Estimates for ideal, clean interfaces

Within surrogate r2SCAN+rVV10, P63/mmc Zn(0001) on Pbcn Mo2C(010) is found to have a work of separation per unit area of 3.14 J/m2.
Pm-3m FeRh(100) on P21/c SrBiO3(011) was studied in surrogate r2SCAN+rVV10 (remark: this method failed a lab check: work of separation), where its work of separation per unit area equals 3.46 J/m2.
PrCd(111)/AlB2-type YSi₂(101̄1) was studied in surrogate r2SCAN+rVV10, where its work of separation per unit area equals 1.98 J/m2.
Within surrogate r2SCAN+rVV10, Zn(0001)/AuSn(0001) is found to have a work of separation per unit area of 1.91 J/m2.
CdP₂(100)/BeAl₂O₄(101) was studied in surrogate r2SCAN+rVV10, where its work of separation per unit area equals 1.05 J/m2.
Within surrogate r2SCAN+rVV10, SrCN₂(011̄2)/InGaP₂(100) [zincblende (110)] is found to have a work of separation per unit area of 0.98 J/m2.
PtIn₂(110)/FePt(001) was studied in surrogate r2SCAN+rVV10, where its work of separation per unit area equals 2.97 J/m2.
Within surrogate r2SCAN+rVV10, ferroelectric orthorhombic HfO₂(210)/ZnGeN₂(010) is found to have a work of separation per unit area of 1.94 J/m2.
Within surrogate r2SCAN+rVV10, TiGa₃(112)/MgPd(110) is found to have a work of separation per unit area of 2.45 J/m2.
InSb(110)/P(010) was studied in surrogate r2SCAN+rVV10, where its work of separation per unit area equals 0.25 J/m2.
TiSi(001)/Li₃N(101̄0) was studied in surrogate r2SCAN+rVV10 (remark: this method failed a lab check: work of separation), where its work of separation per unit area equals 1.83 J/m2.
Within surrogate r2SCAN+rVV10, Mo₅Si₃(110)/BaMoO₃(111) is found to have a work of separation per unit area of 2.95 J/m2.
Cr₃C₂(101)/In(101) was studied in surrogate r2SCAN+rVV10, where its work of separation per unit area equals 2.21 J/m2.
Within surrogate r2SCAN+rVV10, RuSi(110)/SnO₂(100) is found to have a work of separation per unit area of 2.24 J/m2.
I4/mmm WSi2(101) on Cmcm CaAg(010) was studied in surrogate r2SCAN+rVV10, where its work of separation per unit area equals 2 J/m2.
YH₂(110)/KCl(100) was studied in surrogate r2SCAN+rVV10 (remark: this method failed a lab check: work of separation), where its work of separation per unit area equals 0.42 J/m2.
Within surrogate r2SCAN+rVV10, NdTe(100)/Rb₂PtCl₆(100) (remark: this method failed a lab check: work of separation) is found to have a work of separation per unit area of 0.36 J/m2.
Within surrogate r2SCAN+rVV10, FeAl₃Si₂(001)/Cu₂WS₄(001) (remark: this method failed a lab check: work of separation) is found to have a work of separation per unit area of 0.72 J/m2.
MoP(0001)/ScAlN₂(010) [wurtzite (10-10)] was studied in surrogate r2SCAN+rVV10 (remark: this method failed a lab check: work of separation), where its work of separation per unit area equals 2.49 J/m2.
Within surrogate r2SCAN+rVV10, Ti₆O(0001)/Os(101̄1) is found to have a work of separation per unit area of 6.89 J/m2.
K(110)/Lu₂WO₆(001) was studied in surrogate r2SCAN+rVV10 (remark: this method failed a lab check: work of separation), where its work of separation per unit area equals 1.01 J/m2.
Zr₅Ge₃(101̄0)/Gd₂BiO₂(001) was studied in surrogate r2SCAN+rVV10, where its work of separation per unit area equals 2.69 J/m2.
Within surrogate r2SCAN+rVV10, Y₄C₅(010)/Ni(110) is found to have a work of separation per unit area of 3.56 J/m2.
Within surrogate r2SCAN+rVV10, β-W(100)/CdAs₂O₆(101̄0) (remark: this method failed a lab check: work of separation) is found to have a work of separation per unit area of 4.62 J/m2.
Within surrogate r2SCAN+rVV10, ZrB₂(0001)/Pd₇Se₂(100) is found to have a work of separation per unit area of 4.27 J/m2.
Within surrogate r2SCAN+rVV10, AuSn₄(010)/LaSe(100) is found to have a work of separation per unit area of 1.42 J/m2.
Within surrogate r2SCAN+rVV10, PdTe(101̄0)/Sm₂O₂Te(103) (remark: this method failed a lab check: work of separation) is found to have a work of separation per unit area of 0.57 J/m2.
Within surrogate r2SCAN+rVV10, MnSb(101̄1)/ThO₂(110) (remark: this method failed a lab check: work of separation) is found to have a work of separation per unit area of 1 J/m2.
Within surrogate r2SCAN+rVV10, Bi₂Ir₂O₇(111)/tetragonal MoO₂(100) is found to have a work of separation per unit area of 1.13 J/m2.
Within surrogate r2SCAN+rVV10, CaZrO₃(001)/InGaP₂(100) [zincblende (110)] is found to have a work of separation per unit area of 1.24 J/m2.
LaCuOSe(100)/BaBiO₃(111) was studied in surrogate r2SCAN+rVV10, where its work of separation per unit area equals 1.31 J/m2.
ZrSi(010)/NaCl(110) was studied in surrogate r2SCAN+rVV10 (remark: this method failed a lab check: work of separation), where its work of separation per unit area equals 0.46 J/m2.